Estimates for ideal, clean interfaces

1. Nb(110) (Im-3m)/SrSb2O6(11-20) (P-31m): ML-predicted r²SCAN+rVV10 (remark: this method failed a lab check: work of separation) ideal work of separation (W_sep) 4.1 J m⁻²
2. Pm-3n Nb3Au(110) on Fm-3m YSb(100): ML-predicted r²SCAN+rVV10 ideal work of separation (W_sep) 2.2 J m⁻²
3. P-1 Nb2Se9(001) on R-3m NaInSe2(10-14): ML-predicted r²SCAN+rVV10 ideal work of separation (W_sep) 0.3 J m⁻²
4. I4/mcm Co2B(110) on R-3m RbErS2(10-14): ML-predicted r²SCAN+rVV10 (remark: this method failed a lab check: work of separation) ideal work of separation (W_sep) 1.5 J m⁻²
5. Pm-3m NbO(110) on Pa-3 PdAs2(110): ML-predicted r²SCAN+rVV10 ideal work of separation (W_sep) 2.9 J m⁻²
6. Li(110) on polar orthorhombic hafnia-type HfO2(100): ML-predicted r²SCAN+rVV10 (remark: this method failed a lab check: a work of adhesion's change between two substrates) separation work 1.6 J m⁻²
7. Cr5B3(101) (I4/mcm)/YGe(001) (Cmcm): ML-predicted r²SCAN+rVV10 ideal work of separation (W_sep) 3 J m⁻²
8. W(111) (Im-3m)/AlAs(110) (F-43m): ML-predicted r²SCAN+rVV10 (remark: this method failed a lab check: work of separation) ideal work of separation (W_sep) 3 J m⁻²
9. Al(111) on Ni2Si(100): ML-predicted r²SCAN+rVV10 (remark: this method has passed no lab check, and failed one on pairs that react) separation work 3.1 J m⁻²
10. PdCoO2(0001) (R-3m)/ZnWO4(010) (P2/c): ML-predicted r²SCAN+rVV10 (remark: this method failed a lab check: work of separation) ideal work of separation (W_sep) 1.7 J m⁻²
11. Gd2BiO2(101) (I4/mmm)/NaHoS2(0001) (R-3m): ML-predicted r²SCAN+rVV10 (remark: this method failed a lab check: work of separation) ideal work of separation (W_sep) 1.2 J m⁻²
12. Al(111) (Fm-3m)/Ba3SnO(100) (Pm-3m): ML-predicted r²SCAN+rVV10 ideal work of separation (W_sep) 1.3 J m⁻²
13. Pt3Sn(111) on tetragonal zirconia-type HfO2(101): ML-predicted r²SCAN+rVV10 (remark: this method failed a lab check: a work of adhesion's change between two substrates) separation work 0.9 J m⁻²
14. CaO2H2(0001) (P-3m1)/LiCl(100) (Fm-3m): ML-predicted r²SCAN+rVV10 ideal work of separation (W_sep) 0.3 J m⁻²
15. C2/m As2Te3(201) on I-42d CuGaS2(101): ML-predicted r²SCAN+rVV10 ideal work of separation (W_sep) 0.3 J m⁻²
16. Zn(0001) on Al2O3(01−12) (corundum structure): ML-predicted r²SCAN+rVV10 (remark: this method failed a lab check: a work of adhesion's change between two substrates) separation work 0.7 J m⁻²
17. P4/nmm InBi(001) on P4/nmm TaMoN(001): ML-predicted r²SCAN+rVV10 ideal work of separation (W_sep) 0.9 J m⁻²
18. Pnnm CrB4(100) on P4/mmm TaRu(110): ML-predicted r²SCAN+rVV10 ideal work of separation (W_sep) 6.3 J m⁻²
19. Y(0001) on Ta-terminated Ta2N(10−11): ML-predicted r²SCAN+rVV10 (remark: this method has passed no lab check, and failed one on pairs that react) separation work 3.5 J m⁻²
20. Al(100) (Fm-3m)/Na3AgO2(001) (Ibam): ML-predicted r²SCAN+rVV10 (remark: this method failed a lab check: work of separation) ideal work of separation (W_sep) 0.5 J m⁻²
21. Nb(110) on N-terminated ε-TaN-type TaN(11−21): ML-predicted r²SCAN+rVV10 (remark: this method has passed no lab check, and failed one on pairs that react) separation work 4 J m⁻²
22. Pnnm PtGe2(110) on Fd-3m MgAl2O4(110): ML-predicted r²SCAN+rVV10 (remark: this method failed a lab check: work of separation) ideal work of separation (W_sep) 1 J m⁻²
23. C(0001) (P6_3/mmc)/Ba2ZrO4(001) (I4/mmm): ML-predicted r²SCAN+rVV10 (remark: this method failed a lab check: work of separation) ideal work of separation (W_sep) 0.5 J m⁻²
24. HfH2(101) (I4/mmm)/NiSi(001) (Pnma): ML-predicted r²SCAN+rVV10 ideal work of separation (W_sep) 2.8 J m⁻²
25. P213 PdGa(100) on Fm-3m Rh(110): ML-predicted r²SCAN+rVV10 ideal work of separation (W_sep) 3.7 J m⁻²
26. TaB2(0001) (P6/mmm)/Mg4Ta2O9(0001) (P-3c1): ML-predicted r²SCAN+rVV10 (remark: this method failed a lab check: work of separation) ideal work of separation (W_sep) 2.2 J m⁻²
27. AcH2(111) (Fm-3m)/LiCl(100) (Fm-3m): ML-predicted r²SCAN+rVV10 (remark: this method failed a lab check: work of separation) ideal work of separation (W_sep) 0.5 J m⁻²
28. Cr3C(010) (Pnma)/MgPd(111) (Pm-3m): ML-predicted r²SCAN+rVV10 ideal work of separation (W_sep) 3.9 J m⁻²
29. MgPdF6(01-12) (R-3)/BaSb2O6(10-11) (P-31m): ML-predicted r²SCAN+rVV10 ideal work of separation (W_sep) 0.7 J m⁻²
30. Cu(110) (Fm-3m)/Lu(0001) (P6_3/mmc): ML-predicted r²SCAN+rVV10 ideal work of separation (W_sep) 3.4 J m⁻²
31. Pnma Ni2Si(100) on Fm-3m Au(110): ML-predicted r²SCAN+rVV10 ideal work of separation (W_sep) 2.8 J m⁻²
32. BaCu2O2(001) (I4_1/amd)/ZnAs2(100) (P2_1/c): ML-predicted r²SCAN+rVV10 ideal work of separation (W_sep) 0.9 J m⁻²